Machine-learning estimates, not calculations

| Formula | Symmetry | System | Functional | Result |
|---|---|---|---|---|
| Si-I | - | substitutional Se on the Si sublattice paired with interstitial Fe | surrogate HSE06 | energy released by the reaction Se_Si(0) + Fe_i(0) → Se_Si–Fe_i(0) 0.57 eV |
| bulk 2H-WSe2 | - | Li on W's site next to Mn on W's site | ML-estimated HSE06 | fixed-charge binding energy (q = -3) 0.79 eV |
| monoclinic ZrO2 | - | Nb_Zr substitutional defect directly beside Lu occupying one Zr site | ML-predicted HSE06 | neutral-state association energy 3.57 eV |
| 3C-SiC | F-43m | nearest-neighbor pair of Cl on the C site and B replacing a Si atom | ML-HSE06 | binding energy (positive if they attract) (between neutral defects) 4.03 eV |
| wurtzite AlN | - | strontium at an aluminum site paired with an extra, interstitial carbon atom | ML-estimated HSE06 | binding energy associated with Sr_Al(-1) + C_i(-2) → Sr_Al–C_i(-3) -0.43 eV |
| β-Si3N4 | - | C substituting for N next to Sn on the Si site | ML-estimated HSE06 | binding energy (positive if they attract) (C_N(-1) + Sn_Si(0) → C_N–Sn_Si(-1)) 0.16 eV |
| diamond (C) | - | single As atom replacing C in the first coordination shell of a single Fe interstitial | ML-HSE06 | binding energy of the complex formed via As_C(+1) + Fe_i(+1) → As_C–Fe_i(+2) -1.1 eV |
| zinc-blende Si0.5Ge0.5 | F-43m | phosphorus dopant on a germanium site adjacent to a vanadium dopant on a germanium site, alloy with ordered site occupancy | estimated HSE | binding energy (positive if they attract) (P_Ge(+1) + vanadium_Ge(+1) → P_Ge–vanadium_Ge(+2)) -0.21 eV |
| rock-salt MgO | - | C_O-Cr_i complex | ML-estimated HSE06 | binding energy (positive if they attract) (C_O(-2) + Cr_i(0) → C_O–Cr_i(-2)) 0.96 eV |
| β-Ga2O3 | - | Zn_Ga-O_i complex | surrogate HSE06 | binding energy at E_F = mid-gap 0.18 eV |
| HfZrO4 | Pc | single Ba atom replacing Zr in the first coordination shell of substitutional Br on the O site, an ordered alloy | ML-predicted HSE06 | energy gain upon Ba_Zr(+1) + Br_O(+3) → Ba_Zr–Br_O(+4) 0.75 eV |
| rutile GeO2 | P42/mnm | N at an interstitial site adjacent to Ca at a site normally held by Ge | ML-predicted HSE06 | defect-pair binding energy for Ca_Ge(-2) + N_i(+1) → Ca_Ge–N_i(-1) 1.56 eV |
| CuAu-I ordered InGaAs2 | P-4m2 | Cr_i-Ni_i pair, an ordered alloy | ML-HSE06 | binding energy for Cr_i(+1) + Ni_i(+1) → Cr_i–Ni_i(+2) 0.22 eV |
| C-type Y2O3 | - | As on the Y sublattice paired with Mo substituting for Y at nearest-neighbour distance | ML-HSE06 | binding energy (positive if they attract) (between neutral defects) 0.78 eV |
| polar orthorhombic HfO2 | - | single Cu atom replacing Hf and Cr at an interstitial site side by side | ML-estimated HSE06 | binding energy of the pair in charge state +1 2.77 eV |
| ZrSiO4 | I41/amd | carbon at a zirconium site paired with germanium substituting for zirconium | estimated HSE06 | binding energy associated with C_Zr(-4) + Ge_Zr(-2) → C_Zr–Ge_Zr(-6) -1.03 eV |